Crystal  Space group  Case  Functional  Remark  Result
WB2 on CdSe(0001)  -  -  ML-DFT-r2SCAN  -  γ_int 1.56 J/m2
Ti2CrPt  P4/mmm  (100) face  ML-DFT-r2SCAN  -  electron work function 3.80 eV
NiGe on GaN(0001)  -  -  ML-DFT-r2SCAN  -  γ_int 1.68 J/m2
PrGaOSe2  Pca21  calculated at 300 K  ML-DFT-r2SCAN  -  κ_lat without phonon-isotope scattering 4.5 W m-1 K-1
film of Ca5Si3 on β-Ga2O3(100)  -  -  ML-r2SCAN with HSE06 band edges  this method failed a lab check  n-type SBH 0.11 eV
a-Al0.32Ta0.25Si0.25La0.18O1.875  -  -  ML-r2SCAN+rVV10  a learned potential made the glass  Young modulus 88 GPa
BaLa2HfO6  C2  -  ML-DFT-r2SCAN  -  predicted band gap Eg 4.17 eV
CaGeF6  R-3m  (11-20) surface  ML-r2SCAN+rVV10  -  ionization energy 9.93 eV